## cubic ordered LiCd0.5Zn1.5GaSe4 in Fm-3, T = 300 K
ML-r2SCAN results
phonon frequency at which cumulative κ_lat reaches 90% of the total: 68.3 cm⁻¹